Estimated by a model fitted to DFT

SiC (space group F-43m), Ta migration by the interstitial mechanism, 3C, charge +2 by ML-predicted r2SCAN → migration barrier 1.9 eV